I4/mcm Ta2Ni(110) on P-4m2 HgCdTe2(100) [zincblende (110)] by ML-r2SCAN+rVV10 with HSE06 band edges (remark: this method failed a lab check) => Ec − EF at the interface -0.36 eV
Y6Ga2Co5Pt3Pb3 (space group P2/m) by ML-r²SCAN => estimated VBM–CBM gap 0.00 eV
trigonal Sc2GeSe6 (space group P-31m) by ML-r2SCAN+rVV10 => estimated VBM–CBM gap 0.00 eV
rhombohedral BaHfLa2O6 (space group R-3c), oxygen vacancy by ML-r2SCAN with HSE06 band edges (remark: further charges may be stable) => trap level Et − Ev (0/-) 5.01 eV